Formula & Symmetry & Theory & ε2 at 0.75 eV excluding the intraband (Drude) term \\
\hline
tetragonal Ti₂Al₁₅Ni₆Pd & P4/mmm, no. 123 & ML-r2SCAN & 44 \\
monoclinic CaMgAl₃ & P2, no. 3 & ML-r2SCAN & 40 \\
orthorhombic CaLaIrGa & Amm2, no. 38 & ML-r2SCAN & 46 \\
tetragonal MgSc₈NiIr₅Pd₅ & I4̄m2, no. 119 & ML-r2SCAN & 59 \\
cubic NpMn₂ & Fd3̄m, no. 227 & ML-r2SCAN & 62 \\
Ta2PtB2 & Immm & ML-r2SCAN & 40 \\
Ti3CSe & Cmcm & ML-r2SCAN & 52 \\
tetragonal Ca₉Cu₃Sn₇Pd₃₅ & P4₂/mmc, no. 131 & ML-r2SCAN & 50 \\
BaCa3Pt & Pmn21 & ML-r2SCAN & 44 \\
orthorhombic Sr₂MgCu₂ & Cmmm, no. 65 & ML-r2SCAN & 38 \\
monoclinic Pd₂CuAl₂ & C2/c, no. 15 & ML-r2SCAN & 45 \\
orthorhombic Mg₂Pd₅Au & Pbam, no. 55 & ML-r2SCAN & 34 \\